Machine-learning estimates, not calculations

Crystal & Method & Remark & Work of separation [J/m²] \\
\hline
Pm-3m LaZn(110) on I41md NbP(001) & ML-r2SCAN+rVV10 & - & 3.1 \\
Mo$_3$Si(100) (Pm-3n)/Zr$_3$Si(100) (P4$_2$/n) junction & ML-r2SCAN+rVV10 & - & 4.1 \\
Pm-3m MgAu(100) on P63/mmc PtSn(10-10) & ML-r2SCAN+rVV10 & - & 1.9 \\
NbN(10-10) (P-6m2)/Rb$_2$S$_3$(010) (Cmc2$_1$) junction & ML-r2SCAN+rVV10 & this method failed a lab check: work of separation & 0.6 \\
Ac(111) (Fm-3m)/Cr(110) (Im-3m) junction & ML-r2SCAN+rVV10 & - & 2.4 \\
TmAu(111) (Pm-3m)/In(110) (I4/mmm) junction & ML-r2SCAN+rVV10 & - & 2.1 \\
NbB$_2$(0001) (P6/mmm)/SrHg(111) (Pm-3m) junction & ML-r2SCAN+rVV10 & - & 2.4 \\
Y$_2$C$_3$(100) (I-43d)/HfO$_2$(010) (Pbca) junction & ML-r2SCAN+rVV10 & this method failed a lab check: work of separation & 2.1 \\
CsCl(110) (Pm-3m)/Co$_3$O$_4$(110) (Fd-3m) junction & ML-r2SCAN+rVV10 & - & 0.8 \\
Cmcm ZrSi2(021) on Fm-3m Pt(110) & ML-r2SCAN+rVV10 & - & 5 \\
CuAu$_3$(100) (Pm-3m)/TaO$_2$(100) (P4$_2$/mnm) junction & ML-r2SCAN+rVV10 & - & 1.2 \\
KErS$_2$(0001) (R-3m)/CdF$_2$(111) (Fm-3m) junction & ML-r2SCAN+rVV10 & - & 0.5 \\
Ta(110) in contact with α-MoB-type WB(112) & ML-r2SCAN+rVV10 & this method has passed no lab check, and failed one on pairs that react & 5.2 \\
Fm-3m VH2(111) on Fm-3m KH(110) & ML-r2SCAN+rVV10 & this method failed a lab check: work of separation & 0.4 \\
TiAl$_3$(112) (I4/mmm)/GeF$_2$(100) (P2$_1$2$_1$2$_1$) junction & ML-r2SCAN+rVV10 & this method failed a lab check: work of separation & 1.3 \\
Na(100) (Im-3m)/KZnF$_3$(100) (Pm-3m) junction & ML-r2SCAN+rVV10 & this method failed a lab check: work of separation & 1 \\
V$_3$Sb(111) (Pm-3n)/V$_2$O$_5$(001) (P2$_1$/m) junction & ML-r2SCAN+rVV10 & this method failed a lab check: work of separation & 4.3 \\
ScNi$_2$(100) (Fd-3m)/Y$_4$C$_5$(010) (Pbam) junction & ML-r2SCAN+rVV10 & - & 3.3 \\
Im-3m Mo(111) on I-4 Ni3P(110) & ML-r2SCAN+rVV10 & - & 4 \\
Fm-3m Pd(111) on Pm-3m BaNbO3(111) & ML-r2SCAN+rVV10 & - & 3.8 \\
Cmcm NiB(111) on I4/mmm HfH2(112) & ML-r2SCAN+rVV10 & - & 2.9 \\
Si$_2$CN$_4$(100) (Aea2)/RhF$_3$(10-14) (R-3c) junction & ML-r2SCAN+rVV10 & - & 2.2 \\
InTe(110) (Fm-3m)/MgTiO$_3$(0001) (R-3) junction & ML-r2SCAN+rVV10 & this method failed a lab check: work of separation & 0.7 \\
Pt$_2$Si$_3$(0001) (P6$_3$/mmc)/TiSi$_2$(010) (Cmcm) junction & ML-r2SCAN+rVV10 & - & 3.2 \\